Surrogate-model predictions (not calculations)

interface between TaMo and a-HfO2
functional: ML-r²SCAN
remark: a learned potential made the glass
unrelaxed W_sep: 3.02 J/m^2